Compound, Space group, System, Method, Remark, Defect formation energy of the 0 charge state for E_F at the valence band edge [eV]
Bi₂Sn₄Se₅S₂, Imm2, "As_Sn defect, under the most favorable growth conditions for the defect", ML-r2SCAN+rVV10 with HSE06 band edges, further charges may be stable, 0.71
Al6Ge5, R-3c, "As on Ge's site, in the growth that favours it most", ML-r2SCAN with HSE06 band edges, further charges may be stable, 1.05
LiNbO3, R-3, "N on O's site, in the growth that favours it most", ML-r2SCAN with HSE06 band edges, further charges may be stable, 2.86
BaSr2As2, P-3m1, "interstitial As, in the growth that favours it most", ML-r2SCAN+rVV10 with HSE06 band edges, further charges may be stable, 2.26
Mg₆Se₅O, C2/m, "I_Se defect, under the most favorable growth conditions for the defect", ML-r2SCAN with HSE06 band edges, further charges may be stable, 1.81
V2O5, Cc, "Cl on O's site, in the growth that favours it most", ML-r2SCAN with HSE06 band edges, further charges may be stable, 1.18
ScAlCO, P63mc, "In on Sc's site, in the growth that favours it most", ML-r2SCAN with HSE06 band edges, further charges may be stable, 1.42
CuBSe₂, Pna2₁, "Bᵢ defect, under the most favorable growth conditions for the defect", ML-r2SCAN with HSE06 band edges, further charges may be stable, 3.94
BiAgCa₂S₄, Fmm2, "Ca_Ag defect, under the most favorable growth conditions for the defect", ML-r2SCAN with HSE06 band edges, further charges may be stable, 0.63
Sb₂O₃, C2/m, "Va_O defect, under the most favorable growth conditions for the defect", ML-r2SCAN with HSE06 band edges, further charges may be stable, 1.30
Y₂SrO₄, Cmcm, "N_O defect, under the most favorable growth conditions for the defect", ML-r2SCAN with HSE06 band edges, further charges may be stable, 1.69
ordered Mg₀.₅Zn₀.₅Se, P3m1, "Ir_Zn defect, under the most favorable growth conditions for the defect", ML-r2SCAN+rVV10 with HSE06 band edges, further charges may be stable, 2.02